- Mo7CoF12 (P-1, #2): ML-r²SCAN+U energy separation to the next conduction band of the same spin 0.12 eV
- ZnCuO(AsO4) (P-1, #2): ML-r²SCAN+U energy separation to the next conduction band of the same spin 0.08 eV
- Ca5Cr3O12Re (P63, #173): ML-r²SCAN+U energy separation to the next conduction band of the same spin 0.00 eV
- AgAuV2Mo2O12 (P2/c, #13): ML-r²SCAN+U energy separation to the next conduction band of the same spin 0.00 eV
- CsMoReO7 (Cc): ML-r²SCAN+U energy separation to the next conduction band of the same spin 0.01 eV
- Na2Cr2TiS6 (C2/m): ML-r²SCAN energy separation to the next conduction band of the same spin 0.00 eV
- Gd4GaSbTe9 (C2/m, #12): ML-r²SCAN energy separation to the next conduction band of the same spin 0.10 eV
- NiTa2Te2O10 (P-1): ML-r²SCAN+U energy separation to the next conduction band of the same spin 0.08 eV
- Mg10CoO11 (P-1): ML-r²SCAN+U energy separation to the next conduction band of the same spin 0.73 eV
- NiInAlO4 (Imma, #74): ML-r²SCAN+U energy separation to the next conduction band of the same spin 1.29 eV
- CeBa2MnO5 (P4/mmm, #123): ML-r²SCAN+U energy separation to the next conduction band of the same spin 0.02 eV
- LiGd(CO3)2 (Pmc21, #26): ML-r²SCAN energy separation to the next conduction band of the same spin 0.00 eV
- Re2NO2Cl11 (C2/c, #15): ML-r²SCAN+rVV10 energy separation to the next conduction band of the same spin 0.01 eV
- LiMgMoF6 (P-31c, #163): ML-r²SCAN+U energy separation to the next conduction band of the same spin 0.00 eV
- KMnBr4 (P-1): ML-r²SCAN+U+rVV10 energy separation to the next conduction band of the same spin 2.54 eV
- CaMn3Br8 (P1, #1): ML-r²SCAN+U+rVV10 energy separation to the next conduction band of the same spin 0.07 eV
- Ba3TaMnNbO9 (P63mc): ML-r²SCAN+U energy separation to the next conduction band of the same spin 0.06 eV
- LaBiMn2O6 (Pmc21, #26): ML-r²SCAN+U energy separation to the next conduction band of the same spin 0.70 eV
- Ba2Mo2Cl11 (P32, #145): ML-r²SCAN+U energy separation to the next conduction band of the same spin 0.05 eV
- BNiNbO5 (P-1, #2): ML-r²SCAN+U energy separation to the next conduction band of the same spin 0.03 eV
- BiCoVO5 (P-1, #2): ML-r²SCAN+U energy separation to the next conduction band of the same spin 0.01 eV
- Rb2OsBr6 (P-31m, #162): ML-r²SCAN+rVV10 energy separation to the next conduction band of the same spin 0.00 eV
- Na2PuBr2F4 (C2/m, #12): ML-r²SCAN+rVV10 energy separation to the next conduction band of the same spin 0.07 eV
- VMgSc3O8 (C2/m, #12): ML-r²SCAN+U energy separation to the next conduction band of the same spin 0.05 eV